Surrogate-model predictions.

ML-r2SCAN+U shifted to the HSE06 gap predicts that NiGeRuO5 (Pnma) has a predicted onset energy in excess of the band gap E_g of 0.136 eV. ML-r2SCAN shifted to the HSE06 gap predicts that CaGe(AlO3)2 (C2/c) has a predicted onset energy in excess of the band gap E_g of 0.316 eV. ML-r2SCAN+rVV10 shifted to the HSE06 gap gives Ge11H12Cl4O (C2/c) a predicted onset energy in excess of the band gap E_g of 0.114 eV. ML-r2SCAN+rVV10 shifted to the HSE06 gap predicts that Rb4SeS (P4/mmm) has a predicted onset energy in excess of the band gap E_g of 0.340 eV. ML-r2SCAN+U shifted to the HSE06 gap predicts that Na2CoP2O7 (P1) has a predicted onset energy in excess of the band gap E_g of 0.219 eV. ML-r2SCAN+rVV10 shifted to the HSE06 gap predicts that CdCa2I6 (C2/m) has a predicted onset energy in excess of the band gap E_g of 0.236 eV. ML-r2SCAN shifted to the HSE06 gap gives Y3Ag3PtO8 (R-3m) a predicted onset energy in excess of the band gap E_g of 0.646 eV. ML-r2SCAN shifted to the HSE06 gap gives Rb2Be2Si2O7 (Pnn2) a predicted onset energy in excess of the band gap E_g of 0.959 eV. ML-r2SCAN shifted to the HSE06 gap predicts that Tl3VO4 (I-43m) has a predicted onset energy in excess of the band gap E_g of 0.111 eV. ML-r2SCAN shifted to the HSE06 gap gives EuH2 (Pnma) a predicted onset energy in excess of the band gap E_g of 0.110 eV. ML-r2SCAN+rVV10 shifted to the HSE06 gap predicts that Rb2KBi2Cl9 (P321) has a predicted onset energy in excess of the band gap E_g of 0.122 eV. ML-r2SCAN shifted to the HSE06 gap gives Ac2MoSiO8 (I-4) a predicted onset energy in excess of the band gap E_g of 0.115 eV. ML-r2SCAN+U shifted to the HSE06 gap gives Fe3Cr3Te2S16 (P1) a predicted onset energy in excess of the band gap E_g of 0.126 eV. ML-r2SCAN+rVV10 shifted to the HSE06 gap gives NaCa2Cd2Sb3 (Pnma) a predicted onset energy in excess of the band gap E_g of 0.470 eV. ML-r2SCAN+rVV10 shifted to the HSE06 gap gives KFe3CuTeCl15 (R3m) a predicted onset energy in excess of the band gap E_g of 0.067 eV. ML-r2SCAN+rVV10 shifted to the HSE06 gap gives Si14H12ClN3OS (P-1) a predicted onset energy in excess of the band gap E_g of 0.113 eV.